Values estimated by a neural network for materials that may not exist

compound & symmetry & theory & remark & result \\
\hline
I4/mmm CaO$_{2}$(001)/Pnma Sb$_{2}$S$_{3}$(100) interface & - & ML-r2SCAN+rVV10 & this method failed a lab check & work of separation (WoS) 0.31 J/m^2 \\
Co1 Mn3 & Pmmn & ML-r2SCAN, quasi-harmonic to first order & - & direction-averaged linear expansion coefficient α$_{L}$(300 K) computed with the r2SCAN functional 13.7 ppm/°C \\